Predictions of a model fitted to DFT (not first-principles results)

Q: What does ML-r2SCAN meta-GGA give for hexagonal V2AlC (#194)?
A: The phonon free energy at 298 K is 49 meV/atom.

Q: What does ML-r2SCAN meta-GGA give for monoclinic Ag6TeS2 (#15)?
A: The phonon free energy at 298 K is -67 meV/atom.